These calculated values have been blurred a little, so none is exact

formula & symmetry & case & functional & remark & energy of the +8/+4 transition above the valence band top [eV] \\
\hline
monoclinic HfO2 & P21/c & 1NN complex of S on the O sublattice with Si substituting for Hf & approximate HSE06 & the host may rearrange around S_O–Si_Hf(+8); S_O–Si_Hf(+8) may not be converged; S_O–Si_Hf(+4) has rearranged away from the named sites; a level of S_O–Si_Hf may be missing & 0.37 \\